Estimates from a network trained on simulations for real and hypothetical materials (not calculations).

ML-DFT (r2SCAN) predicts that melt-quenched amorphous Nb–Si–As (65 at.% Nb, 31 at.% Si and 4 at.% As) (remark: a learned potential made the glass) has a static relative permittivity of 17.9.
ML-DFT (r2SCAN) predicts that orthorhombic Sr3O5 (Cmce, orthorhombic) has a hole mass of 2.94 mₑ.
ML-HSE06 + SOC predicts that a Ga0.625In0.375As/Al0.6875Ga0.3125As0.8125Sb0.1875 heterostructure (substrate: GaAs0.375P0.625(001)) (remark: this method failed a lab check) has a VBO (In0.375Ga0.625As relative to Al0.6875Ga0.3125As0.8125Sb0.1875) of 0.17 eV.
ML-r2SCAN with HSE06 band edges gives an oxygen self-interstitial (O_i) in triclinic C2H8N4O6Zn (P-1, triclinic) (in the growth limit that most favours this defect) (remark: further charges may be stable) a formation energy for EF in the middle of the band gap of 2.07 eV.
ML-DFT (r2SCAN) gives Hf4MoN2 (I4/mmm) a predicted E_gap of 0.00 eV.
ML-r2SCAN+rVV10 predicts that glassy Ge–Te–S (34 at.% Ge, 47 at.% Te and 19 at.% S) (remark: a learned potential made the glass) has a mass density of 4.79 g/cc.
ML-r2SCAN+rVV10 predicts that hexagonal Cu10Al3 (P63/m, hexagonal) has a bulk modulus B0 of 158 GPa.
ML-r2SCAN with HSE06's shift predicts that glassy Si0.48Mg0.39La0.13Ox (remark: a learned potential made the glass; this method failed a lab check) has a predicted Eg (Tauc) of 6.51 eV.
ML-hybrid DFT (HSE06) predicts that a sulfur vacancy defect (Vac_S) in monoclinic YGaIr2S6 (P21/m, monoclinic) (remark: further charges may be stable) has a (+/0) charge transition level above the VBM of 0.30 eV.
ML-DFT (r2SCAN) predicts that orthorhombic CaTiTeO6 (Pna21, orthorhombic) has a ΔHf of -2.46 eV per atom.
ML-hybrid DFT (HSE06) predicts that rhombohedral BaTeF6 (R-3m, rhombohedral) has an electronic dielectric constant of 2.57.
ML-DFT (r2SCAN) gives the Ta3Ni/HfO2 interface, interfacial oxygen 7 nm⁻² (remark: a learned potential made the glass) a work of separation W_sep without relaxation of 3.02 J m⁻².